## Co(0001) on KMgF$_3$(110)
ML-r2SCAN+rVV10 with HSE06 band edges results
barrier height Φ$_{Bn}$: 3.45 eV

## Cu(111) on Zr-ended SrZrO3(101) (orthorhombic perovskite structure)
ML-r2SCAN+rVV10 with HSE06 band edges results
barrier height Φ$_{Bn}$: 2.07 eV

## Rh(001) on ZnTiO$_3$(10$\bar{1}$4)
ML-r2SCAN+rVV10 with HSE06 band edges results
barrier height Φ$_{Bn}$: 1.76 eV

## Tl(0001) on BaSO$_4$(100)
ML-r2SCAN+rVV10 with HSE06 band edges results
barrier height Φ$_{Bn}$: 2.78 eV

## Sb(0001) on KBr(001)
ML-r2SCAN+rVV10 with HSE06 band edges results
barrier height Φ$_{Bn}$: 3.12 eV

## Rh(001) on Y$_2$SiO$_5$(001)
ML-r2SCAN+rVV10 with HSE06 band edges results
barrier height Φ$_{Bn}$: 3.65 eV

## Pd(111) on tetragonal zirconia-structured HfO$_2$(001)
ML-r2SCAN+rVV10 with HSE06 band edges results
barrier height Φ$_{Bn}$: 2.37 eV

## Co(0001) on In2O3(0001) (corundum structure)
ML-r2SCAN+rVV10 with HSE06 band edges results
barrier height Φ$_{Bn}$: -0.25 eV

## Co(0001) on BaF$_2$(111)
ML-r2SCAN+rVV10 with HSE06 band edges results
barrier height Φ$_{Bn}$: 3.29 eV

## Cu(001) on Ga2O3(010) (β-gallia structure)
ML-r2SCAN+rVV10 with HSE06 band edges results
barrier height Φ$_{Bn}$: 1.26 eV

## Os(0001) on LiF(110) (rock salt structure)
ML-r2SCAN+rVV10 with HSE06 band edges results
barrier height Φ$_{Bn}$: 6.29 eV

## Tl(0001) on CaWO4(001) (scheelite structure)
ML-r2SCAN+rVV10 with HSE06 band edges results
barrier height Φ$_{Bn}$: 0.81 eV

## Ir(111) on SrO-ended SrTiO3(001) (cubic perovskite structure)
ML-r2SCAN+rVV10 with HSE06 band edges results
barrier height Φ$_{Bn}$: 1.84 eV

## Ir(001) on KBr(110)
ML-r2SCAN+rVV10 with HSE06 band edges results
barrier height Φ$_{Bn}$: 2.47 eV

## Pb(111) on LiAlO$_2$(100)
ML-r2SCAN+rVV10 with HSE06 band edges results
barrier height Φ$_{Bn}$: 2.32 eV

## Al(111) on InTaO$_4$(010)
ML-r2SCAN+rVV10 with HSE06 band edges results
barrier height Φ$_{Bn}$: 1.09 eV

## W(110) on ScPO4(100) (zircon structure)
ML-r2SCAN+rVV10 with HSE06 band edges results
barrier height Φ$_{Bn}$: 2.06 eV

## AgMg(110) on zinc blende-structured SiC(110)
ML-r2SCAN+rVV10 with HSE06 band edges results
barrier height Φ$_{Bn}$: 0.67 eV

## Cu(111) on ZrO2(100) (polar orthorhombic hafnia structure)
ML-r2SCAN+rVV10 with HSE06 band edges results
barrier height Φ$_{Bn}$: 1.38 eV

## Mo(110) on Li-terminated LiAlO$_2$(101)
ML-r2SCAN+rVV10 with HSE06 band edges results
barrier height Φ$_{Bn}$: 1.94 eV

## TiN(001) on NaCl(110)
ML-r2SCAN+rVV10 with HSE06 band edges results
barrier height Φ$_{Bn}$: 1.59 eV

## Sn(100) on TiO2-terminated BaTiO$_3$(001)
ML-r2SCAN+rVV10 with HSE06 band edges results
barrier height Φ$_{Bn}$: -0.04 eV

## CuPd(110) on quartz-structured GeO$_2$(0001)
ML-r2SCAN+rVV10 with HSE06 band edges results
barrier height Φ$_{Bn}$: 0.48 eV

## Tl(0001) on Zr-terminated SrZrO$_3$(101)
ML-r2SCAN+rVV10 with HSE06 band edges results
barrier height Φ$_{Bn}$: 1.77 eV

## Au(001) on LaGaO$_3$(120)
ML-r2SCAN+rVV10 with HSE06 band edges results
barrier height Φ$_{Bn}$: 2.91 eV

## Pt3Sn(111) on CaF2(111) (fluorite structure)
ML-r2SCAN+rVV10 with HSE06 band edges results
barrier height Φ$_{Bn}$: 4.41 eV

## Al(111) on baddeleyite-structured ZrO$_2$(001)
ML-r2SCAN+rVV10 with HSE06 band edges results
barrier height Φ$_{Bn}$: 0.90 eV

## In(101) on Bi$_2$O$_3$(010)
ML-r2SCAN+rVV10 with HSE06 band edges results
barrier height Φ$_{Bn}$: 0.99 eV

## Ru(0001) on CaMoO4(112) (scheelite structure)
ML-r2SCAN+rVV10 with HSE06 band edges results
barrier height Φ$_{Bn}$: 0.81 eV

## Fe(110) on LiGaO$_2$(100)
ML-r2SCAN+rVV10 with HSE06 band edges results
barrier height Φ$_{Bn}$: 1.44 eV

## Fe(110) on CaSnO$_3$(001)
ML-r2SCAN+rVV10 with HSE06 band edges results
barrier height Φ$_{Bn}$: 0.33 eV

## Ca(001) on Y$_2$SiO$_5$(001)
ML-r2SCAN+rVV10 with HSE06 band edges results
barrier height Φ$_{Bn}$: 1.63 eV